Estimates, from a fitted model

For each compound: ML-estimated enthalpy of formation [eV/atom]; ML-estimated bulk modulus [GPa]; ML-estimated Debye temperature Θ_D [kelvin]; ML-estimated Young's modulus [gigapascals]
GaClO: -1.9 31.6 280 53
Cd4CuO5: -1.2 137 327 109
YbFeTe3: -0.77 40.4 167 49.9
Fe3Ni4: -0.06 173 423 190
MnTl: 0.12 48.1 183 66
V2Ni3As4: -0.43 129 336 170
Rb3Ga4Ni2Cl19: -1.5 15.0 172 18.6
Al11Co4: -0.42 128 588 200
Na2Fe3SO8: -1.8 86 459 101
CBr3: 0.00 8.5 126 12.4
NaBrO2F2: -1.1 21.6 253 30.3
Hf2Eu2O7: -3.7 180 437 239
GaSn2: -0.05 52 201 61
GdAu3: -0.62 107 169 84
CaGa2Pt: -0.78 79 255 93
DyIn2I7O19: -0.9 40.4 238 56
Ba2C(NBr)2: -1.6 35.1 167 28.9
RuS1.9404Se0.0196: -0.70 191 546 315
MnH5C4O8: -1.1 24.1 337 30.8
NiGeO3: -1.7 203 607 249
Li0.096Na0.024CoO2 (R-3m): -1.1 94 432 109
KAs3: -0.25 14.2 175 21.4
PrBi2S4Br: -1.1 44.1 210 57
Zn3Ni2S5: -0.76 72 306 85